compound & symmetry & method & remark & result \\
\hline
Ta4Nb3Mo & P4/mmm & ML-r2SCAN & without LO-TO splitting & highest zone-center phonon frequency 226 cm-1 \\
SnSr$_4$F$_{10}$ & #87 & ML-r2SCAN & - & formation energy -3.82 eV/atom \\
Ga$_3$Ag$_2$Nd & #191 & ML-r2SCAN & - & bulk modulus 89 GPa \\
P2$_1$3 CoSi(110) contact on F$\bar{4}$3m CdTe(100), coincidence cell 2 & - & ML-r2SCAN+rVV10 with HSE06 band edges & this method failed a lab check & electron barrier 0.51 eV \\